Compound; Theory; Remark; Result
Hf5Sn3/4H-SiC(0001) interface; ML-r²SCAN; -; areal energy density of the interface 1.6 J/m2
a-HfO2 covered by crystalline NbTc; ML-r²SCAN; "a learned potential made the glass; this method failed a lab check"; metal gate effective work function 4.0 eV